C8H12F6N4O6S2Zn (P-1)
functional: ML-DFT-HSE06
predicted least direct gap: 6.53 eV

CsLiSnTe2 (C2/m)
functional: ML-DFT-HSE06
predicted least direct gap: 1.69 eV

C14H12N2O2 (P21/c)
functional: ML-DFT-HSE06
predicted least direct gap: 3.13 eV

Li2HgSnTe3S (Cm)
functional: ML-HSE06+D3
predicted least direct gap: 1.47 eV

TlCu7Hg4I7Cl (Cmcm)
functional: ML-DFT-HSE06
predicted least direct gap: 1.96 eV

Lu2W2O7 (C2/m)
functional: ML-r²SCAN+rVV10
predicted least direct gap: 0.83 eV

AsPO4 (Pbcm)
functional: ML-DFT-HSE06
predicted least direct gap: 6.38 eV

Ba3TeO2 (Immm)
functional: ML-r²SCAN+rVV10
predicted least direct gap: 1.98 eV

CsNS2O4F2 (P21/c)
functional: ML-GW (G₀W₀@r²SCAN)
predicted least direct gap: 9.21 eV

Si28H20CoN8O12 (C2)
functional: ML-DFT-HSE06
predicted least direct gap: 3.05 eV

LiMgInTe3 (Cm)
functional: ML-DFT-r2SCAN
predicted least direct gap: 1.86 eV

CsIF8 (P4/nmm)
functional: ML-DFT-HSE06
predicted least direct gap: 3.96 eV

Ca2ScSnF11 (P21/c)
functional: ML-DFT-HSE06
predicted least direct gap: 8.46 eV

BaEr2CoS5 (I4/mcm)
functional: ML-DFT-r2SCAN
remark: 4f levels left out
predicted least direct gap: 1.07 eV

Li2S7 (Pbcn)
functional: ML-DFT-HSE06
predicted least direct gap: 2.54 eV

CsLaIn4I8 (P1)
functional: ML-DFT-HSE06
predicted least direct gap: 2.77 eV

Rb2OsI2Cl4 (Fmmm)
functional: ML-r²SCAN+rVV10
predicted least direct gap: 0.58 eV

Cs3CaGe2Cl9 (R3c)
functional: ML-r²SCAN+rVV10
predicted least direct gap: 2.98 eV

Rh2PtMnO6 (C2/m)
functional: ML-DFT-HSE06
predicted least direct gap: 2.08 eV

YLi5S4 (Immm)
functional: ML-DFT-HSE06
predicted least direct gap: 3.69 eV

Ba2OBr2 (Ibam)
functional: ML-DFT-HSE06
predicted least direct gap: 4.58 eV

KPuCl6 (R-3)
functional: ML-r²SCAN+U
predicted least direct gap: 1.33 eV

C14H6CrO6S (P-1)
functional: ML-r²SCAN+rVV10
predicted least direct gap: 2.19 eV

LiGaIBr3 (P1)
functional: ML-r²SCAN+rVV10
predicted least direct gap: 3.73 eV